Machine-learning estimates for materials that may not exist (not simulated directly)

When a (11-20)-oriented Fe2 In3 La1 O9 surface in P63, hexagonal is calculated with ML-RPBE, the H adsorption energy (RPBE) is -0.9 eV. We ran ML-r2SCAN meta-GGA on a (131)-oriented Al2 Co3 surface in Fdd2, orthorhombic and found that its energy of hydrogen adsorption with the regularized-restored SCAN (r²SCAN) functional is -0.7 eV. We ran ML-RPBE on a (110)-oriented Ce4 Ir1 O9 surface in Fmmm, orthorhombic and found that its O adsorption energy (RPBE) is 1.7 eV. We ran ML-RPBE on a (001)-oriented N2 Si1 Zr4 surface in Cmcm, orthorhombic and found that its O adsorption energy (RPBE) is -3.1 eV. We ran an ML model of the study of adsorption in HSE06 (starting from r²SCAN's structures) on the (212) surface of Pd4Pt5Cu in P4/mmm and found that its CO adsorption energy (HSE06) is -2.1 eV. We ran an ML model of the study of adsorption in HSE06 (starting from r²SCAN's structures) on the (201) surface of TlFe(PO4)2 in C2/m and found that its OH adsorption energy (HSE06) is 1.8 eV. We ran ML-r2SCAN meta-GGA on a (130)-oriented lanthanum surface in Cmcm, orthorhombic and found that its energy of hydrogen adsorption with the regularized-restored SCAN (r²SCAN) functional is -0.9 eV. We ran ML-RPBE on a (111)-oriented S1 Sc2 Se1 surface in Pnma, orthorhombic and found that its H adsorption energy (RPBE) is -0.9 eV. When a (001)-oriented In1 K1 Mg2 O4 surface in P2/m, monoclinic is calculated with an ML model of the study of adsorption in HSE06+D4 (starting from r²SCAN's structures), the HSE06-D4 adsorption energy of CO is -0.7 eV. When a (041)-oriented Eu1 Mn2 O5 surface in Pbam, orthorhombic is calculated with an ML model of the study of adsorption in HSE06+D4 (starting from r²SCAN's structures), the H adsorption energy (HSE06+D4) is -1.7 eV. We ran an ML model of the study of adsorption in HSE06 (starting from r²SCAN+rVV10's structures) on a (011)-oriented Al1 Ca1 Ga1 surface in Pnma, orthorhombic and found that its E_ads(O) from HSE06 is -1.9 eV. When a (102)-oriented zinc germanium arsenide surface in I-42d, tetragonal is calculated with an ML model of the study of adsorption in HSE06+D4 (starting from r²SCAN's structures), the HSE06-D4 adsorption energy of CO is -0.5 eV. When a (110)-oriented Mg2 Ni1 Sn1 surface in F-43m, cubic is calculated with an ML model of the study of adsorption in HSE06 (starting from r²SCAN's structures), the E_ads(H) from HSE06 is -0.6 eV. When the (0001) surface of Li3Y3Po6PbS in R-3m is calculated with an ML model of the study of adsorption in HSE06+D4 (starting from r²SCAN+rVV10's structures), the HSE06-D4 adsorption energy of CO is -0.4 eV. We ran ML-r2SCAN meta-GGA on the (201) surface of Mo2NiB2 in P4/mbm and found that its energy of hydrogen adsorption with the regularized-restored SCAN (r²SCAN) functional is -0.8 eV. We ran an ML model of the study of adsorption in HSE06 (starting from r²SCAN's structures) on a (10-12)-oriented Ag2 Ba1 Ca1 P2 surface in P-3m1, trigonal and found that its E_ads(S) from HSE06 is -1.0 eV. We ran ML-BEEF-vdW, on RPBE's structures on the (01-12) surface of Zr2PtAl3 in R-3m and found that its energy of adsorption Ead of sulfur at the BEEF-vdW level is -3.0 eV. We ran ML-RPBE on the (111) surface of Ni12SiB5 in Immm and found that its O adsorption energy (RPBE) is -0.3 eV. When a (10-1)-oriented Cl1 N1 Se1 surface in P21/c, monoclinic is calculated with ML-BEEF-vdW, on RPBE's structures, the energy of adsorption Ead of nitrogen at the BEEF-vdW level is 2.3 eV. When a (10-1)-oriented Pd3 Rh1 Sb2 surface in C2/m, monoclinic is calculated with ML-RPBE, the O adsorption energy (RPBE) is 1.5 eV. When a (100)-oriented Ge3 La1 Rh1 surface in I4mm, tetragonal is calculated with ML-RPBE, the H adsorption energy (RPBE) is -0.1 eV. We ran an ML model of the study of adsorption in HSE06+D4 (starting from r²SCAN+rVV10's structures) on a (010)-oriented Ga1 Ni1 Ru2 Zr2 surface in Pmc21, orthorhombic and found that its O adsorption energy (HSE06+D4) is -1.8 eV. When a (10-11)-oriented As2 Mn1 Ni3 surface in P3m1, trigonal is calculated with ML-r2SCAN meta-GGA, the energy of hydrogen adsorption with the regularized-restored SCAN (r²SCAN) functional is -0.3 eV. When a (111)-oriented Be2 Co4 Ga3 Mg4 Pt3 surface in Fm-3m, cubic is calculated with ML-RPBE, the E_ads of OH (RPBE) is -1.2 eV. We ran ML-RPBE on a (010)-oriented Ca3 In1 Pd3 surface in Cmcm, orthorhombic and found that its H adsorption energy (RPBE) is -0.3 eV. We ran an ML model of the study of adsorption in HSE06 (starting from r²SCAN's structures) on a (001)-oriented calcium nickel nitride surface in P4/mmm, tetragonal and found that its E_ads(H) from HSE06 is -0.2 eV. We ran an ML model of the study of adsorption in HSE06 (starting from r²SCAN's structures) on a (100)-oriented Co3 Cs2 S4 surface in Ibam, orthorhombic and found that its E_ads(H) from HSE06 is 0.3 eV. When the (10-10) surface of Zn2InN in P63/mmc is calculated with an ML model of the study of adsorption in HSE06+D4 (starting from r²SCAN's structures), the H adsorption energy (HSE06+D4) is -0.2 eV. When a (110)-oriented Ge2 Rh7 Zn6 surface in Fd-3m, cubic is calculated with an ML model of the study of adsorption in HSE06+D4 (starting from r²SCAN+rVV10's structures), the H adsorption energy (HSE06+D4) is -0.8 eV. We ran ML-RPBE on a (11-20)-oriented Ca9 Si5 surface in P63/m, hexagonal and found that its H adsorption energy (RPBE) is -0.6 eV. When a (110)-oriented Co3 Fe1 surface in Pmmm, orthorhombic is calculated with ML-r2SCAN meta-GGA, the energy of oxygen adsorption with the regularized-restored SCAN (r²SCAN) functional is -0.6 eV. We ran ML-RPBE on a (01-13)-oriented La2 O3 Y1 surface in P-3m1, trigonal and found that its H adsorption energy (RPBE) is -0.7 eV.